ML estimates.

Formula & Space group & Theory & 589 nm birefringence \\
\hline
Mn$_{7}$H$_{15}$N$_{3}$O$_{5}$ & P2$_{1}$, No. 4 & ML-r2SCAN+rVV10 shifted to the HSE06 gap & 0.098 \\